Approximate values from a learned model for possibly hypothetical materials:

- Sr5Th3Ir6O21 (space group Im-3, No. 204): ML-DFT (PBEsol) ΔEf -2.14 eV per atom